Surrogate-model predictions for materials that may not exist

Calculations on Zr(0001)/1L-ZrS2 with ML-r2SCAN+rVV10 with HSE06 band edges (remark: this method failed a lab check) yield a barrier height ΦBn of 0.56 eV.
Calculations on the β-Ga2O3(-201)–YSb interface with ML-r2SCAN with HSE06 band edges (remark: this method failed a lab check) yield a barrier height ΦBn of -0.07 eV.
Calculations on MgGe2Se5 (P2221) with ML-G0W0 with spin-orbit coupling yield a predicted energy band gap of 2.57 eV.
Calculations on CrCu13Pt2 (C2/m) with ML-DFT (r2SCAN) (remark: without LO-TO splitting) yield a maximum zone-center phonon frequency (no LO-TO splitting) of 269 cm-1.
Calculations on Bi3 Lu1 O6 (R-3, rhombohedral) with ML-DFT (r2SCAN) yield a static εr of 33.3.
With ML-DFT (r2SCAN), we obtain for Ir2 O6 Pb1 (P-31m, trigonal) a formation energy of -0.91 eV/atom.
Calculations on Al1 Ba3 N3 (P63/m, hexagonal) with ML-hybrid DFT (HSE06) yield a predicted energy band gap of 1.03 eV.
With ML-DFT (r2SCAN), we obtain for Ba1 Ca5 La2 (Immm, orthorhombic) a predicted energy band gap of 0.00 eV.
Calculations on the Pd(001)/MgTiO3(10−14) interface with ML-r2SCAN+rVV10 with HSE06 band edges yield a barrier height ΦBn of 1.69 eV.
With ML-GW (G0W0 from HSE06), we obtain for Ag1 Sb3 Si1 Sn1 (Cm, monoclinic) a predicted energy band gap of 0.20 eV.
Calculations on amorphous Sb81Ge19 oxide with ML-DFT (r2SCAN) (remark: a learned potential made the glass) yield a static dielectric constant ε0 of 13.9.
Calculations on Ag4TiS4 (I-42m) with ML-HSEsol yield an optical permittivity ε_opt of 6.39.
With ML-HSEsol, we obtain for Mn2 P2 Sr1 (I4/mmm, tetragonal) a static εr of 22.0.
With ML-DFT (r2SCAN), we obtain for H6 Pt1 Ra1 (R-3m, rhombohedral) (temp. 300 K) a phonon thermal conductivity of the isotopically pure crystal of 3.8 W/m-K.
With ML-DFT (r2SCAN), we obtain for Ba1 O3 Tc1 (Imma, orthorhombic) a me* of 1.13 m0.
Calculations on an a-Sm2O3 gate dielectric on InP with ML-r2SCAN with hybrid band edges (remark: a learned potential made the glass; this method failed a lab check; 4f levels left out) yield a ΔEc (Sm2O3 relative to InP) of 2.11 eV.
Calculations on B2O3-SiO2-P2O5 glass (molar ratio 34.5:62.1:3.4) with ML-r2SCAN+rVV10 (remark: a learned potential made the glass) yield a dens. of 2.05 g/cm3.
Calculations on a dilute Ba solute in Cu (Fm-3m) with ML-DFT (r2SCAN) yield a ΔH_sol (elemental solute reference) of 4.31 eV.
With ML-r2SCAN+U, we obtain for Co7 F16 Pb1 (C2, monoclinic) an incompressibility of 90 GPa.
Calculations on Ge on B's site in NaCaB5O9 (P21/c) (in the growth that favours it most) with ML-r2SCAN with HSE06 band edges (remark: further charges may be stable) yield a midgap formation energy of 1.70 eV.
Calculations on Mg1 O3 Pd1 (R3c, rhombohedral) with ML-DFT (r2SCAN) yield a static εr of 15.6.
Calculations on the C2 Ti3(0001) surface (P-3m1, trigonal) with ML-RPBE yield a DFT-RPBE adsorption energy E_ads of H of -1.18 eV.
Calculations on Ga3 Ir1 Mg2 (P63/mmc, hexagonal) with ML-DFT (r2SCAN) yield a G of 51 GPa.
Calculations on Al4 Ca1 Sn1 (F-43m, cubic) with ML-DFT (r2SCAN) yield an incompressibility of 63 GPa.
Calculations on the H interstitial (H(i)) in BAs (boron arsenide) (F-43m, cubic) with ML-r2SCAN with HSE06 band edges (remark: further charges may be stable) yield a charge-state transition level (1+/0) referenced to the VBM of 0.72 eV.
With ML-r2SCAN+rVV10, we obtain for the (211) surface of Sc3Be (Pm-3n) a work function of 3.31 eV.
Calculations on K9 N1 S3 (Pm-3m, cubic) with ML-DFT (r2SCAN) yield an incompressibility of 18.9 GPa.
Calculations on tin zirconium oxynitride glass (Sn0.65Zr0.35O1.042N0.639) with ML-r2SCAN+rVV10 (remark: a learned potential made the glass) yield a dens. of 6.18 g/cm3.
Calculations on Ruddlesden–Popper NaNdTiO4 (P4/nmm, tetragonal) with ML-DFT (r2SCAN) yield an optical permittivity ε_opt of 4.16.
With ML-r2SCAN+rVV10, we obtain for InDyZnTe3 (Cmm2) (at 300 K) a phonon thermal conductivity of the isotopically pure crystal of 0.72 W/m-K.
Calculations on the (201) surface of Ho2Ni2Rh (P4/mbm) with an ML model of the study of adsorption in HSE06 (starting from r2SCAN's structures) yield a H adsorption energy (HSE06) of -0.88 eV.
Calculations on Ir3 Mg2 Ta1 (Cmmm, orthorhombic) with ML-DFT (r2SCAN) yield a G of 103 GPa.